ML estimates for known or invented materials:

With ML-r2SCAN+rVV10, we obtain for CuZn(110) on ScPO4(100) (zircon structure) (remark: this method failed a lab check) a W$_{sep}$ of 0.55 J/m².
Calculations on Ag(001) bonded to Al-terminated LiAlO$_{2}$(101) with ML-r2SCAN+rVV10 (remark: this method failed a lab check) yield a W$_{sep}$ of 0.97 J/m².
With ML-r2SCAN+rVV10, we obtain for Hf(0001) bonded to TiC(110) (remark: this method failed a lab check) a W$_{sep}$ of 5.36 J/m².
With ML-r2SCAN+rVV10, we obtain for Cu3Au(111) on CeO2(110) (fluorite structure) (remark: this method failed a lab check) a W$_{sep}$ of 1.13 J/m².
Calculations on Au(111) on CaCO3(10−14) (calcite structure) with ML-r2SCAN+rVV10 (remark: this method failed a lab check) yield a W$_{sep}$ of 0.53 J/m².
Calculations on K(110) on BaF2(110) (fluorite structure) with ML-r2SCAN+rVV10 (remark: this method failed a lab check) yield a W$_{sep}$ of 0.29 J/m².
Calculations on Tl(0001) on N-ended Ta2N(11−21) (ε-Fe2N structure) with ML-r2SCAN+rVV10 (remark: this method failed a lab check) yield a W$_{sep}$ of 1.00 J/m².
With ML-r2SCAN+rVV10, we obtain for Ni(111) bonded to Ta$_{2}$C(01$\bar{1}$1) (remark: this method failed a lab check) a W$_{sep}$ of 4.34 J/m².
With ML-r2SCAN+rVV10, we obtain for W(110) on MoC(10−11) (tungsten carbide structure) (remark: this method failed a lab check) a W$_{sep}$ of 4.87 J/m².
With ML-r2SCAN+rVV10, we obtain for CuPd(110) bonded to MgWO$_{4}$(010) (remark: this method failed a lab check) a W$_{sep}$ of 0.79 J/m².
Calculations on Al$_{3}$Sc(111) bonded to Pt$_{2}$Si(112) with ML-r2SCAN+rVV10 (remark: this method failed a lab check) yield a W$_{sep}$ of 3.12 J/m².
With ML-r2SCAN+rVV10, we obtain for Ir(111) on BaO-ended BaZrO3(001) (cubic perovskite structure) (remark: this method failed a lab check) a W$_{sep}$ of 0.85 J/m².
With ML-r2SCAN+rVV10, we obtain for Co(0001) bonded to Ta-terminated Ta$_{2}$N(0001) (remark: this method failed a lab check) a W$_{sep}$ of 5.52 J/m².
With ML-r2SCAN+rVV10, we obtain for Pd(111) bonded to HfSiO$_{4}$(100) (remark: this method failed a lab check) a W$_{sep}$ of 1.01 J/m².
Calculations on Cr(110) bonded to V-terminated V$_{3}$Si(001) with ML-r2SCAN+rVV10 (remark: this method failed a lab check) yield a W$_{sep}$ of 4.19 J/m².
Calculations on K(110) bonded to TiC(001) with ML-r2SCAN+rVV10 (remark: this method failed a lab check) yield a W$_{sep}$ of 0.77 J/m².
Calculations on Cu$_{3}$Au(111) bonded to HfN(110) with ML-r2SCAN+rVV10 (remark: this method failed a lab check) yield a W$_{sep}$ of 3.01 J/m².
Calculations on Ca(001) bonded to SrHfO$_{3}$(001) with ML-r2SCAN+rVV10 (remark: this method failed a lab check) yield a W$_{sep}$ of 1.17 J/m².
With ML-r2SCAN+rVV10, we obtain for Pt(001) bonded to Ti$_{2}$N(111) (remark: this method failed a lab check) a W$_{sep}$ of 4.70 J/m².
Calculations on Pd(111) on VB(101) (CrB structure) with ML-r2SCAN+rVV10 (remark: this method failed a lab check) yield a W$_{sep}$ of 4.32 J/m².
With ML-r2SCAN+rVV10, we obtain for Ca(111) on SnO2(101) (rutile structure) (remark: this method failed a lab check) a W$_{sep}$ of 3.67 J/m².
With ML-r2SCAN+rVV10, we obtain for Sb(0001) bonded to ZnGa$_{2}$O$_{4}$(001) (remark: this method failed a lab check) a W$_{sep}$ of 0.48 J/m².
With ML-r2SCAN+rVV10, we obtain for Cd(0001) bonded to quartz-type GeO$_{2}$(0001) (remark: this method failed a lab check) a W$_{sep}$ of 0.34 J/m².
With ML-r2SCAN+rVV10, we obtain for K(110) bonded to Nb$_{2}$C(01$\bar{1}$1) (remark: this method failed a lab check) a W$_{sep}$ of 0.87 J/m².